Learned estimates of DFT results (not simulated directly):

| compound | symmetry | theory | predicted E_g^dir (with SOC) [eV] |
|---|---|---|---|
| Rb2Zn3O4 | C2/c, monoclinic | ML-r2SCAN meta-GGA | 2.03 |